Estimated by a model fitted to DFT

trichromium silicide (110)/potassium lanthanum sulfide (10$\bar{1}$4) | ML-r2SCAN+rVV10 (remark: this method failed a lab check: work of separation) | separation work 1.7 J/m^2
Pm-3m TiRu(100) on P-43m Cu3TaTe4(100) | ML-r2SCAN+rVV10 (remark: this method failed a lab check: work of separation) | separation work 2 J/m^2
P6/mmm ScB2(0001) on F-43m CdTe(100) | ML-r2SCAN+rVV10 (remark: this method failed a lab check: work of separation) | separation work 2 J/m^2
rubidium azide (100)/LaCuO$_{2}$(01$\bar{1}$2) | ML-r2SCAN+rVV10 | separation work 0.7 J/m^2
silver oxide (110)/rhombohedral alumina(01$\bar{1}$2) | ML-r2SCAN+rVV10 | separation work 1.4 J/m^2
Nb$_{3}$Si(110)/magnesium titanate (10$\bar{1}$4) | ML-r2SCAN+rVV10 (remark: this method failed a lab check: work of separation) | separation work 2.2 J/m^2
thorium mononitride (100)/sodium chloride (110) | ML-r2SCAN+rVV10 (remark: this method failed a lab check: work of separation) | separation work 0.5 J/m^2
zinc(0001)/Zr-ended zirconium tin carbide (0001) | ML-r2SCAN+rVV10 (remark: this method has passed no lab check, and failed one on pairs that react) | ideal work of separation (W$_{sep}$) 3 J/m^2
Pbcn Mo2C(101) on Pnnm FeSe2(001) | ML-r2SCAN+rVV10 (remark: this method failed a lab check: work of separation) | separation work 2.8 J/m^2
Pm-3m HfIr3(100) on Im-3m V(110) | ML-r2SCAN+rVV10 | separation work 6.6 J/m^2
magnesium(0001)/Sc-ended scandium diboride (0001) | ML-r2SCAN+rVV10 (remark: this method has passed no lab check, and failed one on pairs that react) | ideal work of separation (W$_{sep}$) 1.9 J/m^2
triiron silicide (110)/aluminum nitride (0001)B | ML-r2SCAN+rVV10 (remark: this method failed a lab check: work of separation) | separation work 2.2 J/m^2
HoTl(111)/neodymium monotelluride (100) | ML-r2SCAN+rVV10 | separation work 1.3 J/m^2
Ti$_{3}$O(10$\bar{1}$0)/molybdenum monocarbide (11$\bar{2}$0) | ML-r2SCAN+rVV10 | separation work 4.8 J/m^2
barium hexafluorogermanate (10$\bar{1}$0)/cubic carbon(100) | ML-r2SCAN+rVV10 | separation work 0.5 J/m^2
tin(100)/barium tungstate (001) | ML-r2SCAN+rVV10 (remark: this method failed a lab check: a work of adhesion's change between two substrates) | ideal work of separation (W$_{sep}$) 0.3 J/m^2
Pmn21 WTe2(001) on Im-3m V(110) | ML-r2SCAN+rVV10 | separation work 1.8 J/m^2
Nb$_{2}$Se(100)/trititanium aluminide (10$\bar{1}$0) | ML-r2SCAN+rVV10 | separation work 2.9 J/m^2
niobium diboride (10$\bar{1}$1)/lithium hexafluorozirconate (10$\bar{1}$0) | ML-r2SCAN+rVV10 (remark: this method failed a lab check: work of separation) | separation work 0.3 J/m^2
scandium(0001)/Mo-ended trimolybdenum silicide (001) | ML-r2SCAN+rVV10 (remark: this method has passed no lab check, and failed one on pairs that react) | ideal work of separation (W$_{sep}$) 3.6 J/m^2
NdCd(111)/LuMg(111) | ML-r2SCAN+rVV10 | separation work 2.5 J/m^2
β-Co(110)/thallium(III) fluoride (101) | ML-r2SCAN+rVV10 (remark: this method failed a lab check: work of separation) | separation work 2.7 J/m^2
titanium(0001)/rhenium trioxide (110) | ML-r2SCAN+rVV10 (remark: this method has passed no lab check, and failed one on pairs that react) | ideal work of separation (W$_{sep}$) 5.2 J/m^2
ThIr$_{5}$(10$\bar{1}$0)/ruthenium(10$\bar{1}$0) | ML-r2SCAN+rVV10 | separation work 5.8 J/m^2